Nb$_{4}$Fe$_{15}$Sb$_{3}$C$_{17}$ (space group P3) was studied in ML-r2SCAN, where its mean interband ε2 from 800 to 2500 nm equals 34.0. Within ML-r2SCAN, La$_{2}$Zn$_{4}$In$_{3}$Ga (space group P$\bar{4}$m2) is found to have a mean interband ε2 from 800 to 2500 nm of 29.1.